# Properties predicted by machine learning (not calculations)

ML-r²SCAN run on NiPdCa (space group Cm, monoclinic) finished: energy of formation = -0.38 eV/atom